# Predictions of a model fitted to DFT for real and hypothetical materials

ML-r2SCAN with HSE06 band edges run on SiS2 [P2_1/c], substitutional B impurity at the Si site (B(Si)) (remark: further charges may be stable) finished: (-1/0) thermodynamic transition level above the valence band edge = 1.3 eV
ML-DD-RSH-CAM run on RhAsO3 [P2_1/m], vacancy on the O sublattice (V(O)) (remark: further charges may be stable) finished: (-1/0) thermodynamic transition level above the valence band edge = 2.5 eV
ML-r2SCAN with HSE06 band edges run on trirutile ZnTa2O6, substitutional Co impurity at the Zn site (Co(Zn)) (remark: further charges may be stable) finished: (-1/0) thermodynamic transition level above the valence band edge = 4.1 eV
ML-HSE06 run on NaLiZnTeS [P2_1], vacancy on the Te sublattice (V(Te)) (remark: further charges may be stable) finished: (-1/0) thermodynamic transition level above the valence band edge = 2.5 eV
ML-r2SCAN with HSE06 band edges run on MgMn3Te4 [P-4m2], substitutional Cl impurity at the Te site (Cl(Te)) (remark: further charges may be stable) finished: (-1/0) thermodynamic transition level above the valence band edge = 2.1 eV
ML-r2SCAN with HSE06 band edges run on SrAgSb [Pnma], substitutional Li impurity at the Sr site (Li(Sr)) (remark: further charges may be stable) finished: (-1/0) thermodynamic transition level above the valence band edge = 0.0 eV
ML-HSE06 run on wurtzite-stannite Cu2ZnSnS4, substitutional Al impurity at the Sn site (Al(Sn)) (remark: further charges may be stable) finished: (-1/0) thermodynamic transition level above the valence band edge = 0.1 eV
ML-r2SCAN with HSE06 band edges run on Sr2BiScO6 [P2_1/c], substitutional Zn impurity at the Sc site (Zn(Sc)) (remark: further charges may be stable) finished: (-1/0) thermodynamic transition level above the valence band edge = 1.1 eV
ML-r2SCAN with HSE06 band edges run on K3NbO4 [I-43m], substitutional N impurity at the O site (N(O)) (remark: further charges may be stable) finished: (-1/0) thermodynamic transition level above the valence band edge = 2.5 eV
ML-r2SCAN+rVV10 with HSE06 band edges run on MgSnAsP [I2_12_12_1], substitutional Se impurity at the As site (Se(As)) (remark: further charges may be stable) finished: (-1/0) thermodynamic transition level above the valence band edge = 1.5 eV
ML-DD-RSH-CAM run on Nd2NiGeO6 [P2_1/c], substitutional Pt impurity at the Nd site (Pt(Nd)) (remark: further charges may be stable; 4f levels left out) finished: (-1/0) thermodynamic transition level above the valence band edge = 2.8 eV
ML-HSE06 run on PdSe [P4_2/m], substitutional N impurity at the Se site (N(Se)) (remark: further charges may be stable) finished: (-1/0) thermodynamic transition level above the valence band edge = 0.5 eV
ML-r2SCAN+rVV10 with HSE06 band edges run on Ag3NbSe2S2 [Cmm2], Ti on Nb's site (remark: further charges may be stable) finished: (-1/0) thermodynamic transition level above the valence band edge = 0.2 eV
ML-DD-RSH-CAM run on Li2MgSnS4 [I-42m], vacancy on the Li sublattice (V(Li)) (remark: further charges may be stable) finished: (-1/0) thermodynamic transition level above the valence band edge = 1.5 eV
ML-DD-RSH-CAM run on Ru3SeS5 [P2_12_12_1], S on the Ru site (S(Ru)) (remark: further charges may be stable) finished: (-1/0) thermodynamic transition level above the valence band edge = 1.2 eV
ML-HSE06 run on Sr2ZnPdO5 [Cmc21], interstitial H (remark: further charges may be stable) finished: (-1/0) thermodynamic transition level above the valence band edge = 1.8 eV